Approximate values: calculated results with some random noise added.

Using approximate HSE06, we find that the binding energy (positive if they attract) (between neutral defects) for a complex of a lithium-on-zinc substitution and an interstitial fluorine atom (Li<sub>Zn</sub>–F<sub>i</sub>) in monoclinic indium gallium zinc oxide InGaZnO<sub>4</sub> (P2/m, ordered mixed crystal) (remark: Li_Zn–F_i(0) can rearrange into a lower defect; Li_Zn–F_i can rearrange into a lower defect; F_i can rearrange into a lower defect) is 0.79 eV.
For hexagonal WSe<sub>2</sub> (0001) deposited on tetragonal AgAlSe<sub>2</sub> (101), approximate r2SCAN+rVV10 with HSE06 band edges gives the conduction offset (film less substrate) as -0.24 eV.
The work of separation that approximate r2SCAN+rVV10 assigns to a monoclinic La<sub>2</sub>Si<sub>2</sub>O<sub>7</sub> (011)/α-SrTa<sub>2</sub>O<sub>6</sub> (100) stack is about 1.52 J/m².
If approximate HSE06 is used for a complex of a chlorine-on-selenium substitution and a chlorine-on-selenium substitution (Cl<sub>Se</sub>–Cl<sub>Se</sub>) in zincblende SeZn (remark: the host may rearrange around Cl_Se–Cl_Se(0)), the resulting binding energy (positive if they attract) (between neutral defects) is 0.18 eV.
The short answer is that the approximate HSE06 top of the highest hop in which the guest moves for migration of the Ca<sub>Zn</sub>–V<sub>Zn</sub> pair in wurtzite OZn (2- charge state) is about 0.68 eV.
The short answer is that the approximate r2SCAN upper bound on the migration barrier (within the (0 1 0) plane) for Ag migration by the interstitial mechanism in HfZrO4 (Pc, ordered ferroelectric, charge +1) is about 1.07 eV.
In this work, the unrelaxed work of separation for crystalline NiW/HfO<sub>2</sub>, interfacial oxygen 7 nm⁻² (remark: a learned potential made the glass) at the approximate r2SCAN level is about 2.16 J/m².
According to approximate HSE06, the transition level above valence band (+2/+1) for a complex of a carbon-on-oxygen substitution and a titanium-on-indium substitution (C<sub>O</sub>–Ti<sub>In</sub>) in bixbyite In<sub>2</sub>O<sub>3</sub> equals about 2.3 eV.
The segregation energy (from the interior of GaAs) for interfacial Si occupying Al or Ga lattice sites in the AlAs/GaAs(001) heterostructure (sheet concentration of 1.56×10¹⁴ atoms/cm²), according to approximate r2SCAN, is 0.00 eV.
Within the approximate r2SCAN approximation, the binding energy (positive if they attract) (Ge_Y(+1) + v_Y(+1) → Ge_Y–v_Y(+2)) for a complex of a germanium-on-yttrium substitution and an yttrium vacancy (Ge<sub>Y</sub>–V<sub>Y</sub>) in bixbyite O<sub>3</sub>Y<sub>2</sub> (remark: Ge_Y–v_Y(+2) can rearrange into a lower defect; the host may rearrange around Ge_Y–v_Y(+2); a lower state of Ge_Y–v_Y(+2) may be missing; the host may rearrange around v_Y(+1)) takes the value 0.61 eV.
